Values estimated by a neural network for known or invented materials.

We ran ML-DFT (r2SCAN) on Li3IrF7 (Cm) and found that its Debye temperature is 321 K.
When ISe2 (R-3m) is calculated with ML-r²SCAN+rVV10, the mean sound speed is 1.4 km/s.
We ran ML-DFT (r2SCAN) on SrMnSn3 (I4mm) and found that its resistivity times mean free path along best axis is 20 ×10⁻¹⁶ Ω m².
When Sm3RuO7 (Amm2) is calculated with ML-DFT (r2SCAN), the vibrational free energy (1000 K) is -253 meV/atom.